Estimated by a model fitted to DFT

We ran ML-r2SCAN+rVV10 on Fm-3m Ca(111) on R-3m Ba3Nb2O8(0001) (remark: this method failed a lab check: work of separation) and found that its work per unit area to separate the interface into two free surfaces is 0.62 J/m^2.
When a NiSi(011)/Ca$_{2}$Sn(100) junction is calculated with ML-r2SCAN+rVV10 (remark: this method failed a lab check: work of separation), the work per unit area to separate the interface into two free surfaces is 1.98 J/m^2.
We ran ML-r2SCAN+rVV10 on P4mm BaTiO3(110) on Pnma Sb2Se3(101) and found that its work per unit area to separate the interface into two free surfaces is 0.53 J/m^2.
When an In(101)/YCo$_{5}$(11$\bar{2}$1) junction is calculated with ML-r2SCAN+rVV10, the work per unit area to separate the interface into two free surfaces is 2.79 J/m^2.
We ran ML-r2SCAN+rVV10 on a Li(110)/LaCuOS(101) junction (remark: this method failed a lab check: work of separation) and found that its work per unit area to separate the interface into two free surfaces is 1.27 J/m^2.
When a c-BN(110)/CuGaO$_{2}$(01$\bar{1}$2) junction is calculated with ML-r2SCAN+rVV10, the work per unit area to separate the interface into two free surfaces is 0.64 J/m^2.
We ran ML-r2SCAN+rVV10 on a tetragonal YSi$_{2}$(101)/SrHg(100) junction and found that its work per unit area to separate the interface into two free surfaces is 1.74 J/m^2.
When a Pd$_{7}$Se$_{4}$(110)/In(001) junction is calculated with ML-r2SCAN+rVV10, the work per unit area to separate the interface into two free surfaces is 1.96 J/m^2.
We ran ML-r2SCAN+rVV10 on a NbPd$_{3}$(001)/MgCu$_{2}$(110) junction and found that its work per unit area to separate the interface into two free surfaces is 3.49 J/m^2.
When I-42d CuGaS2(110) on P-3m1 MgCl2(0001) is calculated with ML-r2SCAN+rVV10, the work per unit area to separate the interface into two free surfaces is 0.16 J/m^2.
When a Ni$_{3}$Ge(111)/Mg(0001) junction is calculated with ML-r2SCAN+rVV10, the work per unit area to separate the interface into two free surfaces is 2.45 J/m^2.
We ran ML-r2SCAN+rVV10 on a Pd$_{20}$Te$_{7}$(01$\bar{1}$2)/Ba$_{3}$As$_{2}$O$_{8}$(01$\bar{1}$2) junction (remark: this method failed a lab check: work of separation) and found that its work per unit area to separate the interface into two free surfaces is 0.77 J/m^2.
When P63/mmc Mg(0001) on Cmcm NbB(111) is calculated with ML-r2SCAN+rVV10, the work per unit area to separate the interface into two free surfaces is 2.53 J/m^2.
We ran ML-r2SCAN+rVV10 on Fm-3m TiC(100) on F-43m ScPdSb(110) (remark: this method failed a lab check: work of separation) and found that its work per unit area to separate the interface into two free surfaces is 1.68 J/m^2.
We ran ML-r2SCAN+rVV10 on Pm-3m ScPt3(100) on P6/mmm ScB2(0001) and found that its work per unit area to separate the interface into two free surfaces is 5.42 J/m^2.
We ran ML-r2SCAN+rVV10 on a PtSi(100)/PbSe(111) junction (remark: this method failed a lab check: work of separation) and found that its work per unit area to separate the interface into two free surfaces is 0.95 J/m^2.
We ran ML-r2SCAN+rVV10 on P63/mmc TiSe(10-10) on I-42d CuInSe2(110) (remark: this method failed a lab check: work of separation) and found that its work per unit area to separate the interface into two free surfaces is 0.75 J/m^2.
We ran ML-r2SCAN+rVV10 on a FePt(101)/TiO$_{2}$(110) (P4$_{2}$/mnm) junction (remark: this method failed a lab check: work of separation) and found that its work per unit area to separate the interface into two free surfaces is 0.94 J/m^2.
We ran ML-r2SCAN+rVV10 on a ScS(100)/CuGaO$_{2}$(01$\bar{1}$2) junction (remark: this method failed a lab check: work of separation) and found that its work per unit area to separate the interface into two free surfaces is 0.88 J/m^2.
We ran ML-r2SCAN+rVV10 on a TbTe(100)/PdAs$_{2}$(110) junction and found that its work per unit area to separate the interface into two free surfaces is 1.35 J/m^2.
When a NiAl(110)/LaMg(110) junction is calculated with ML-r2SCAN+rVV10, the work per unit area to separate the interface into two free surfaces is 2.5 J/m^2.
When a NdGa$_{2}$(10$\bar{1}$2)/Cu$_{2}$HgSiTe$_{4}$(110) junction is calculated with ML-r2SCAN+rVV10 (remark: this method failed a lab check: work of separation), the work per unit area to separate the interface into two free surfaces is 1.79 J/m^2.
When an YCo$_{5}$(0001)/Ir(111) junction is calculated with ML-r2SCAN+rVV10, the work per unit area to separate the interface into two free surfaces is 4.8 J/m^2.
We ran ML-r2SCAN+rVV10 on a Cu(100)/Ta(111) junction and found that its work per unit area to separate the interface into two free surfaces is 3.7 J/m^2.
We ran ML-r2SCAN+rVV10 on a KLaTe$_{2}$(10$\bar{1}$4)/MgGeAs$_{2}$(110) junction and found that its work per unit area to separate the interface into two free surfaces is 0.46 J/m^2.
When a LaS(100)/hexagonal BN(0001) junction is calculated with ML-r2SCAN+rVV10 (remark: this method failed a lab check: work of separation), the work per unit area to separate the interface into two free surfaces is 0.42 J/m^2.
We ran ML-r2SCAN+rVV10 on a MnIr(112)/ZnSiAs$_{2}$(110) junction (remark: this method failed a lab check: work of separation) and found that its work per unit area to separate the interface into two free surfaces is 2.56 J/m^2.
When P4/nmm HfSiS(001) on Pm-3m Ni3Si(111) is calculated with ML-r2SCAN+rVV10, the work per unit area to separate the interface into two free surfaces is 1.36 J/m^2.
When a Pd$_{2}$Si(11$\bar{2}$1)/ScAl$_{3}$(111) junction is calculated with ML-r2SCAN+rVV10, the work per unit area to separate the interface into two free surfaces is 2.91 J/m^2.
We ran ML-r2SCAN+rVV10 on a ZnSiN$_{2}$(100)/TbVO$_{4}$(110) junction and found that its work per unit area to separate the interface into two free surfaces is 1.37 J/m^2.
We ran ML-r2SCAN+rVV10 on Pnnm CuSe2(101) on F-43m CuI(100) (remark: this method failed a lab check: work of separation) and found that its work per unit area to separate the interface into two free surfaces is 0.51 J/m^2.
When Pbcn W2C(010) on Ima2 Ca2Al2O5(010) is calculated with ML-r2SCAN+rVV10 (remark: this method failed a lab check: work of separation), the work per unit area to separate the interface into two free surfaces is 2.41 J/m^2.